Values estimated by a neural network for known or invented materials (not first-principles results).

TlYW₂O₈ (0 0 1) surface (C2/c)
functional: ML-r2SCAN meta-GGA
surface energy per unit area: 0.6 J/m^2

NbC(100)/single-layer SnO contact
functional: ML-r2SCAN+rVV10 with HSE06 band edges
remark: this method failed a lab check
electron Schottky barrier: 1.3 eV

R3̄m GeSb₂Te₄(0001) with an I4̄2d CuBSe₂(110) overlayer
functional: ML-r2SCAN+rVV10 with HSE06 band edges
barrier height for holes going from the film to the substrate: -0.8 eV

A15 W, dilute Se impurity
functional: ML-r2SCAN meta-GGA
enthalpy of solution from the pure element: 2.7 eV

Ba2TaN3 (C2/c), interstitial N, in the growth that favours it most
functional: ML-r2SCAN with HSE06 band edges
remark: further charges may be stable
formation energy (EF = Eg/2): 1.7 eV

O₈H₆Br₂HgN₄ (P2₁/c)
functional: ML-r2SCAN+rVV10
me*: 2.7 m_e

CsRhH₄ (C2/c)
functional: ML-G0W0 with spin-orbit coupling
estimated electronic band gap: 2.7 eV

PdGa5 on CdTe(001)
functional: ML-r2SCAN meta-GGA
areal energy density of the interface: 0.4 J/m^2

La₂MnCrGa₂Sn₂O₁₄ (P4̄)
functional: ML-HSE06 hybrid DFT
electronic contribution to the dielectric constant: 4.1

PdCuGa₃ (Cm)
functional: ML-r2SCAN meta-GGA
estimated electronic band gap: 0.0 eV

SrPd₃O₄ (Pm3̄n)
functional: ML-r2SCANh
estimated electronic band gap: 0.0 eV

Ge(SeO₄)₂ (1 0 1) surface (P1)
functional: an ML model of the study of adsorption in HSE06+D4 (starting from r2SCAN's structures)
E_ads(O) from HSE06+D4: 3.7 eV

Si₀.₅₉Al₀.₄₁OxNy glass (N/(N+O) = 0.76)
functional: ML-r2SCAN with HSE06's shift
remark: a learned potential made the glass; this method failed a lab check
estimated Tauc optical gap: 4.7 eV

interface between TaSi₂ and ZnS(001)
functional: ML-r2SCAN meta-GGA
areal energy density of the interface: 1.5 J/m^2

I4/m Ga₂Te₅(100) with a Pm3̄m NiAl(110) overlayer
functional: ML-r2SCAN+rVV10 with HSE06 band edges
remark: this method failed a lab check
electron Schottky barrier: 0.8 eV

In₀.₁₈₇₅Al₀.₃₇₅Ga₀.₄₃₇₅As/GaP₀.₁₈₇₅As₀.₈₁₂₅ heterojunction, (001) orientation, at the in-plane lattice constant of GaAs
functional: ML-HSE06 + SOC
remark: this method failed a lab check
barrier height for holes going from the first layer to the second layer: -0.1 eV

Cs₄Mg₃Cd₃Te₈ (I222), Li_{Mg}
functional: an ML model of the study of a defect (r2SCAN+rVV10, against HSE06's band edges)
remark: further charges may be stable
ΔHf of the defect at EF = E_VBM + Eg/2 in its most favorable growth limit: -0.1 eV

SnS₂ (1 1 0) surface (I4̄2d), from the bulk band edges
functional: ML-r2SCAN meta-GGA
VBM depth below vacuum: 6.7 eV

Al₀.₇₅Ga₀.₂₅As₀.₆₂₅Sb₀.₃₇₅/AlSb₀.₃₁₂₅As₀.₆₈₇₅ heterojunction, (001) orientation, at the in-plane lattice constant of InP
functional: ML-HSE06 + SOC
remark: this method failed a lab check
barrier height for electrons going from the first layer to the second layer: -0.2 eV

Pt4Au (R-3m)
functional: ML-r2SCAN meta-GGA
bulk modulus K: 242 GPa

CuAu(101) on LiGaO2(100) (β-NaFeO2 structure)
functional: ML-r2SCAN+rVV10 with HSE06 band edges
electron Schottky barrier: 2.1 eV

ScSe₂ (P2₁/c), Hᵢ, in the growth environment that most promotes this defect
functional: ML-r2SCAN+rVV10 with HSE06 band edges
remark: further charges may be stable
formation energy (EF = Eg/2): 1.7 eV

La₀.₇₂Ba₀.₁₈W₀.₁O₁.₅₆ glass
functional: ML-r2SCAN+rVV10
remark: a learned potential made the glass
dens.: 6.1 g/cc

PtS₂ (112̄0) surface (R3̄m), from the bulk band edges
functional: ML-r2SCAN+rVV10
VBM depth below vacuum: 6.3 eV